rhombohedral La<sub>2</sub>GeI<sub>2</sub>(0001) covered by trigonal La<sub>2</sub>O<sub>3</sub>(01-11) by ML-r2SCAN+rVV10 with HSE06 band edges → VBO (film − the substrate) -0.99 eV
Zn2(SeO3)F2 [Pnma] by ML-PBEsol+U (remark: without LO-TO splitting) → top zone-centre optical mode 808 cm-1
Hf<sub>3</sub>CO(11-20) surface [No. 160] by ML-DFT (r2SCAN) → E<sub>vac</sub> − E<sub>F</sub> 3.43 eV
aluminum(I) oxide [No. 4] by ML-DFT (r2SCAN) → ΔH<sub>f</sub> -1.69 eV atom⁻¹
Gd<sub>5</sub>Y<sub>11</sub>O<sub>24</sub> [No. 168] by ML-DFT (r2SCAN) → compression modulus 141 GPa
Sc<sub>5</sub>Zr<sub>4</sub>Ag [No. 123] by ML-DFT (r2SCAN) → ΔH<sub>f</sub> -0.01 eV atom⁻¹
CaSnSe<sub>2</sub>(1 0 0) surface [No. 129] by ML-r2SCAN+rVV10 → γ<sub>surf</sub> 0.45 J/m2
amorphous SiO<sub>2</sub>/HfO<sub>2</sub> interface modified by an oxide layer of 75 at.% C and 25 at.% Mg on a cation basis by ML-DFT (r2SCAN) (remark: a learned potential made the glass; this method failed a lab check; the HfO2 is largely crystalline) → threshold voltage shift -0.544 V
Li<sub>2</sub>PdCu [No. 225] by ML-DFT (r2SCAN) → elastic shear modulus 27.3 GPa
AlW/SiO<sub>2</sub> gate stack by ML-DFT (r2SCAN) (remark: a learned potential made the glass) → work of separation with slabs frozen at the interface geometry 0.78 J/m2
TiNi<sub>4</sub>Al<sub>3</sub>(0001) surface [No. 166] by ML-r2SCAN+rVV10 → γ<sub>surf</sub> 2.21 J/m2
Ca<sub>5</sub>MgS<sub>6</sub> [No. 12], interstitial magnesium (Mg<sub>i</sub>) by ML-hybrid DFT (HSE06) (remark: further charges may be stable) → (+1/0) donor level above the valence band 3.44 eV
Mg<sub>2</sub>V<sub>5</sub>Sb<sub>2</sub>O<sub>14</sub> [No. 14] by ML-r2SCAN+U+rVV10 → ΔH<sub>f</sub> -2.36 eV atom⁻¹
AlF<sub>3</sub>(01−12) (rhombohedral trifluoride type) with a Sb(0001) overlayer by ML-r2SCAN+rVV10 with HSE06 band edges → Schottky barrier height for electrons 1.79 eV
amorphous As43La9Te35S13 by ML-r2SCAN+rVV10 (remark: a learned potential made the glass) → formation energy per atom -0.16 eV atom⁻¹
junction between NaTaO<sub>3</sub> and LaScO<sub>3</sub> (substrate: PbSnO<sub>3</sub>(001)) by an ML model of a dielectric-dependent hybrid + SOC (remark: this method failed a lab check) → CBO (second layer − the first layer) 2.15 eV
Pd3P2O6S2 [P-3m1] by ML-hybrid DFT (HSE06) → predicted band gap 2.53 eV
Al(111)/1L-MoSSe (S side down) contact by ML-r2SCAN+rVV10 with HSE06 band edges (remark: this method failed a lab check) → Schottky barrier height for electrons 0.28 eV
Li2SnH6 [P42/mnm] by ML-DFT (r2SCAN) → CBM effective mass 0.40 m_0
La<sub>3</sub>B<sub>2</sub> [No. 8] by ML-DFT (r2SCAN) → electrical resistivity at 300 K 152 μΩ-cm
zircon-type NbBO<sub>4</sub>(110) covered by cubic CuI(110) by ML-r2SCAN+rVV10 with HSE06 band edges → VBO (film − the substrate) 3.43 eV
amorphous Si56P23Na19Ir2 oxide by ML-r2SCAN with HSE06's shift (remark: a learned potential made the glass; this method failed a lab check) → predicted band gap energy by the Tauc method 6.37 eV
largely disordered Ta<sub>3</sub>Be/HfO<sub>2</sub> gate stack by ML-DFT (r2SCAN) (remark: a learned potential made the glass; this method failed a lab check) → WF_eff 3.72 eV
barium orthovanadate [No. 137] by ML-DFT (r2SCAN) → high-frequency dielectric constant ε<sub>∞</sub> (r2SCAN) 3.56
Mg<sub>3</sub>Rh<sub>4</sub>Sb(0001) surface [No. 166] by ML-DFT (r2SCAN) → γ<sub>surf</sub> 1.85 J/m2
LaIrSe<sub>3</sub> [No. 62], lanthanum-on-iridium antisite (La<sub>Ir</sub>) by ML-hybrid DFT (HSE06) (remark: further charges may be stable) → acceptor ionization energy (0/−1) 1.12 eV
AlZr<sub>2</sub>S<sub>2</sub>(0 0 1) surface [No. 139] by ML-r2SCAN+rVV10 → γ<sub>surf</sub> 0.52 J/m2
amorphous Si68La32 oxide by ML-DFT (r2SCAN) (remark: a learned potential made the glass) → formation energy per atom -3.19 eV atom⁻¹
KCl(001) (rock salt type) with an Ir(001) overlayer by ML-r2SCAN+rVV10 with HSE06 band edges → Schottky barrier height for electrons 3.19 eV
Y5Si3 on InGaAs2(110) by ML-DFT (r2SCAN) → interfacial energy -1.12 J/m2
Fm-3m La(100) on P-3m1 Nd2O3(0001) by ML-r2SCAN+rVV10 with HSE06 band edges (remark: this method failed a lab check; 4f levels left out) → Schottky barrier height for electrons 0.99 eV
Rb<sub>2</sub>HgTe<sub>2</sub>AuSe<sub>5</sub> [No. 2] by ML-r2SCAN+rVV10 → CBM effective mass 0.94 m_0